formula & functional & n-SBH [eV] \\
\hline
niobium(110) on a zabuyelite-type lithium carbonate (001) substrate & ML-r2SCAN+rVV10 with HSE06 band edges & 2.7 \\